Values estimated by a neural network for possibly hypothetical materials

Q: What does ML-r²SCAN give for the gold gallium oxide AuGaO2 (R-3m)?
A: The polaronic binding energy of a conduction electron is 32 meV.

Task: estimate the ML-r²SCAN result for the magnesium zinc sulfide Mg2ZnS3 (Imm2).
Answer: polaronic binding energy of a conduction electron 41 meV